Q: What does ML-r²SCAN give for Co8Ti (space group P6_3mc)?
A: The predicted E_g is 0.00 eV.

Q: What does ML-HSE06 give for GdSn22SbO48 (space group Cmm2)?
A: The predicted E_g is 2.87 eV.

Task: estimate the ML-r²SCAN result for CrGaS3 (space group R-3).
Answer: shear modulus 39.5 GPa

Q: What does ML-r²SCAN give for the a-SiO2/a-HfO2 interface with Sc–Rb oxide interlayer (cation ratio 50:50, total cation dose 3.6×10¹⁴ cm⁻²) (remark: a learned potential made the glass; this method failed a lab check; the HfO2 is largely crystalline)?
A: The shift in threshold voltage is -1.118 V.

Q: What does ML-r²SCAN give for the (20-1) YSr5O6 surface (space group C2/m)?
A: The specific surface energy is 0.60 J/m2.

Task: estimate the ML-r²SCAN result for Pd4Ti3P4 (space group Pm).
Answer: B_0 156 GPa

Task: estimate the ML-r2SCAN+rVV10 result for the (11-1) surface of PtTe3 (space group P21/c).
Answer: specific surface energy 0.40 J/m2

Q: What does ML-r²SCAN give for ReZr3Sr2Cl20 (space group P1)?
A: The shear modulus is 5.9 GPa.